As23Ge8S60Se9 glass by an ML model of a learned potential => ρ 2.86 g cm⁻³
87SiO2-13Sc2O3 glass (mol%) by an ML model of a learned potential => ρ 2.44 g cm⁻³
Si38Te48S14 glass by an ML model of a learned potential => ρ 3.66 g cm⁻³
amorphous Si77Ti12Sr11 oxynitride with 7% N by an ML model of a learned potential => ρ 2.63 g cm⁻³
Al0.55Te0.45O1.171N0.37 glass by an ML model of a learned potential => ρ 4.11 g cm⁻³
Si0.64Al0.21Y0.15O1.661N0.106 glass by an ML model of a learned potential => ρ 2.83 g cm⁻³
amorphous Si63Al37 oxynitride with 17% N by an ML model of a learned potential => ρ 2.58 g cm⁻³
80.2SiO2-14.4Y2O3-5.4Al2O3 glass (mol%) by an ML model of a learned potential => ρ 2.96 g cm⁻³
Al0.91La0.09O0.75N0.5 glass by an ML model of a learned potential => ρ 3.49 g cm⁻³
Si21Te35Se44 glass by an ML model of a learned potential => ρ 4.04 g cm⁻³
67.3MgO-30.6SiO2-2Ta2O5 glass (mol%) by an ML model of a learned potential => ρ 3.16 g cm⁻³
62.6Y2O3-30.9CaO-6.5SiO2 glass (mol%) by an ML model of a learned potential => ρ 4.55 g cm⁻³
Sb24As9S67 glass by an ML model of a learned potential => ρ 3.55 g cm⁻³
Ge26Se54Te20 glass by an ML model of a learned potential => ρ 4.31 g cm⁻³
amorphous Si72Y18Mg10 oxynitride with 5% N by an ML model of a learned potential => ρ 2.88 g cm⁻³
amorphous Y50Si28Sr15Ti7 oxide by an ML model of a learned potential => ρ 4.28 g cm⁻³